Estimated by a model fitted to DFT

Calculations on Y on Hf's site next to a vacancy of Hf in monoclinic HfO2 [P21/c] with ML-estimated DFT-HSE06 yield a binding energy (positive if they attract) (Fermi level at the conduction band's bottom) of -0.62 eV.

With ML-estimated DFT-HSE06, we obtain for sodium replacing gallium adjacent to carbon replacing gallium in alpha-GaN a binding energy (positive if they attract) (C_Ga(+1) + Na_Ga(-2) → C_Ga–Na_Ga(-1)) of 1.67 eV.

With ML-DFT-HSE06, we obtain for Ag on Si's site next to interstitial F in diamond cubic Si [Fd-3m] a binding energy (positive if they attract) (Fermi level at mid-gap) of 0.89 eV.

With ML-predicted DFT-HSE06, we obtain for a silicon interstitial adjacent to the sodium interstitial in α-quartz SiO2 [P3221] a binding energy (positive if they attract) (Fermi level at mid-gap) of -0.51 eV.

Calculations on the manganese interstitial adjacent to carbon replacing oxygen in baddeleyite (ZrO2) with ML-estimated DFT-HSE06 yield a binding energy (positive if they attract) (Fermi level at the conduction band's bottom) of 0.04 eV.

Calculations on beryllium replacing silicon adjacent to boron replacing germanium in zincblende Si0.5Ge0.5 (long-range-ordered alloy) with ML-DFT-HSE06 yield a binding energy (positive if they attract) (B_Ge(-1) + Be_Si(-2) → B_Ge–Be_Si(-3)) of -1.07 eV.

Calculations on the nickel interstitial adjacent to tin replacing gallium in zincblende GaAs [F-43m] with ML-predicted DFT-HSE06 yield a binding energy (positive if they attract) (Sn_Ga(+1) + Ni_i(0) → Sn_Ga–Ni_i(+1)) of 0.04 eV.

With estimated DFT-HSE06, we obtain for Se on O's site next to Zn on La's site in rhombohedral LaAlO3 [R-3c] a binding energy (positive if they attract) (between neutral defects) of 1.84 eV.

With ML-estimated DFT-HSE06, we obtain for Mo on Al's site next to interstitial Cl in α-Al2O3 [R-3c] a binding energy (positive if they attract) (Mo_Al(+3) + Cl_i(+1) → Mo_Al–Cl_i(+4)) of -1.09 eV.

Calculations on C on Ga's site next to P on Ga's site in β-Ga2O3 [C2/m] with ML-estimated DFT-HSE06 yield a binding energy (positive if they attract) (C_Ga(+1) + P_Ga(0) → C_Ga–P_Ga(+1)) of 1.31 eV.

Calculations on the cobalt interstitial adjacent to iron replacing silicon in HfSiO4 [I41/amd] with ML-DFT-HSE06 yield a binding energy (positive if they attract) (Fe_Si(0) + Co_i(+2) → Fe_Si–Co_i(+2)) of 1.12 eV.

Calculations on Ni on Zn's site next to interstitial Ni in wurtzite ZnO [P63mc] with ML-predicted DFT-HSE06 yield a binding energy (positive if they attract) (between neutral defects) of 0.35 eV.

Calculations on selenium replacing oxygen adjacent to calcium replacing yttrium in cubic Y2O3 [Ia-3] with estimated DFT-HSE06 yield a binding energy (positive if they attract) (Ca_Y(-1) + Se_O(+2) → Ca_Y–Se_O(+1)) of 1.17 eV.

With ML-predicted DFT-HSE06, we obtain for chlorine replacing silicon adjacent to beryllium replacing silicon in zincblende SiC a binding energy (positive if they attract) (Be_Si(-1) + Cl_Si(+1) → Be_Si–Cl_Si(0)) of 2.18 eV.

With ML-DFT-HSE06, we obtain for tungsten replacing zinc adjacent to tellurium replacing sulfur in zincblende ZnS [F-43m] a binding energy (positive if they attract) (Te_S(0) + W_Zn(+2) → Te_S–W_Zn(+2)) of 0.29 eV.

With ML-DFT-HSE06, we obtain for the iron interstitial adjacent to tantalum replacing boron in h-BN a binding energy (positive if they attract) (Ta_B(-1) + Fe_i(0) → Ta_B–Fe_i(-1)) of 2.68 eV.

Calculations on Ca on In's site next to interstitial Co in bixbyite In2O3 [Ia-3] with surrogate DFT-HSE06 yield a binding energy (positive if they attract) (Ca_In(-1) + Co_i(+3) → Ca_In–Co_i(+2)) of 1.72 eV.

With ML-predicted DFT-HSE06, we obtain for tungsten replacing zinc adjacent to sodium replacing indium in ZnGaInO4 [P2/m] (long-range-ordered alloy) a binding energy (positive if they attract) (Fermi level at the conduction band's bottom) of 1.08 eV.

With estimated DFT-HSE06, we obtain for tellurium replacing oxygen adjacent to a germanium-on-oxygen antisite in hexagonal GeO2 a binding energy (positive if they attract) (Ge_O(+2) + Te_O(+2) → Ge_O–Te_O(+4)) of 0.39 eV.

With ML-DFT-HSE06, we obtain for tin replacing titanium adjacent to indium replacing titanium in rutile TiO2 [P42/mnm] a binding energy (positive if they attract) (In_Ti(0) + Sn_Ti(0) → In_Ti–Sn_Ti(0)) of -0.06 eV.

With estimated DFT-HSE06, we obtain for Br on O's site next to Ga on Mg's site in MgO [Fm-3m] a binding energy (positive if they attract) (Br_O(+1) + Ga_Mg(-1) → Br_O–Ga_Mg(0)) of 1.22 eV.